Estimated by a model fitted to DFT

* sapphire (Al2O3), P at a site normally held by Al paired with Fe at an interstitial site at nearest-neighbour distance: ML-predicted HSE06 Fermi-level-dependent binding energy at the valence band's top -2.01 eV
* β-Si3N4, nearest-neighbor pair of a Lu_Si substitution and indium in place of one silicon atom: ML-predicted HSE06 E_B (neutral) 0.42 eV
* monoclinic HfO2 in P21/c, interstitial Cu beside Ta substituting for Hf: estimated HSE06 binding energy (Fermi level at mid-gap) -0.05 eV
* cubic Y2O3 in Ia-3, lanthanum at an yttrium site paired with an extra, interstitial carbon atom: ML-predicted HSE06 binding energy associated with La_Y(0) + C_i(+4) → La_Y–C_i(+4) 0.12 eV
* Si2N2O in Cmc21, interstitial Cl atom and P substituting for O on neighbouring sites: estimated HSE06 pair binding energy for a Fermi level at the valence band's top 1.23 eV
* rhombohedral LaAlO3, Cu_Al-Ta_Al pair: ML-predicted HSE06 complex binding energy for total charge 0 0.87 eV
* monoclinic ZrO2, Hf on Zr's site next to In on Zr's site: ML-predicted HSE06 binding energy of the 0 complex -0.02 eV
* α-SnO in P4/nmm, Nb substituting for Sn and Sc substituting for Sn side by side: ML-HSE06 binding energy of the neutral pair 0.94 eV
* InGaZnO4 in P2/m, Mg_Zn substitution next to Ta on the Zn site, an ordered alloy: estimated HSE06 pair binding energy (Mg_Zn(0) + Ta_Zn(+2) → Mg_Zn–Ta_Zn(+2)) 0.06 eV
* 3C-SiC in F-43m, Ge_Si-Co_i complex: surrogate HSE06 binding energy (positive if they attract) (Ge_Si(0) + Co_i(+1) → Ge_Si–Co_i(+1)) -0.05 eV
* c-Si, Sb on Si's site next to interstitial Cr: estimated HSE06 reaction energy gain for Sb_Si(+1) + Cr_i(0) → Sb_Si–Cr_i(+1) 0.08 eV
* zinc-blende GaP in F-43m, Zn_Ga substitution beside carbon replacing a phosphorus atom: ML-estimated HSE06 binding energy evaluated at the conduction band's bottom -0.52 eV
* hafnon, HfSiO4, V_Si vacancy next to a copper interstitial: ML-predicted HSE06 binding energy with pair and constituents neutral 7.9 eV
* CuAu-I ordered InGaAs2 in P-4m2, nearest-neighbor pair of a Sn_In substitution and Lu at an In site, an ordered alloy: ML-estimated HSE06 complex binding energy for total charge +1 -0.03 eV
* zinc-blende GaAs in F-43m, Be on Ga's site next to In on Ga's site: ML-predicted HSE06 fixed-charge binding energy (q = -1) 0.02 eV
* bixbyite In2O3, S_O-W_In complex: ML-estimated HSE06 binding energy (positive if they attract) (S_O(0) + W_In(+3) → S_O–W_In(+3)) -0.03 eV